Mo2 Si6 Ti1 (C222) by ML-r²SCAN => modulus of rigidity (G) 158 GPa
O7 Sr4(1 0 0) surface (P4mm) by ML-r²SCAN => specific surface energy 0.59 J/m2
Au56 Fe1 Sb14 Sc7 (P63/mmc) by ML-r²SCAN => plasma frequency 2.90 eV
Mo(Tl) alloy at 600 K by ML-r²SCAN => free energy of grain boundary segregation -1.36 eV
PdRh3Se8 (C2/m) by ML-HSE06 => predicted E_gap 0.00 eV
Al3Ta/amorphous Al2O3 by ML-r²SCAN (remark: a learned potential made the glass; this method failed a lab check) => effective workfunction Φ_eff 3.71 eV
In1 Mo1 O4(1 0 0) surface (P2/c) by ML-r²SCAN => specific surface energy 0.77 J/m2
IrTe2/single-layer Bi2Se3 junction by ML-r2SCAN+rVV10 => unrelaxed work of separation W_sep 0.29 J/m2
NaPSeS (Cc) by ML-r²SCAN => high-frequency dielectric constant ε_∞ (r2SCAN) 5.33
Rb4La3SbS8 (R-3m) by ML-r2SCAN+rVV10 => predicted E_gap 2.43 eV
Na1 Sb1 Se1 Te1 (P4/mcc) by ML-r²SCAN => E_form -0.58 eV per atom
β-Ga2O3(010) with a Sc overlayer by ML-r²SCAN => energy per unit interface area -6.33 J/m2
Mg1 N4 Sr2 W1 (Pmn21) by ML-HSE06 => ε_∞ 4.52
Ni2 Os1 (Immm) by ML-r²SCAN => modulus of rigidity (G) 127 GPa
Ba2 O4 Y1 (P1) by ML-r²SCAN => modulus of rigidity (G) 35.2 GPa
Gd2TiMoO10 (P-6m2), (10-16) surface by ML-r²SCAN => ionization energy 6.65 eV
KTaO3/LaAl0.25Sc0.75O3 interface, strained to La0.5Bi0.5In0.5Y0.5O3 (001) by an ML model of a dielectric-dependent hybrid + SOC (remark: this method failed a lab check) => valence band offset ΔE_v (positive if lower in LaAl0.25Sc0.75O3) 0.09 eV
amorphous Y0.9La0.1O1.5 on 4H-SiC by ML-r2SCAN with hybrid band edges (remark: a learned potential made the glass; this method failed a lab check) => conduction band offset ΔE_c (positive if lower in 4H-SiC) -0.14 eV
Al6 As1 Sb3 Ta1 Zr16 (C2), interchange of one Zr atom and one As atom, charge: 0 by ML-r²SCAN => formation energy of a close antisite pair 1.96 eV
Ba1 Ca9 Ge6 Sr2 (P3), evaluated at temperature T = 300 K by ML-r²SCAN => lattice contribution to thermal conductivity in the isotopically pure limit 1.00 W/mK
crystalline CoTa/amorphous Al2O3 by ML-r²SCAN (remark: a learned potential made the glass) => unrelaxed work of separation 3.12 J/m2
O6 Sr1 Te1 Ti1 (P213) by ML-r²SCAN => bulk modulus 104 GPa
AuPo2Te3 (Cmcm) by ML-r²SCAN => predicted E_gap 0.00 eV
RbPbGaF6 (P312) by ML-r²SCAN => electron effective mass 0.98 m_0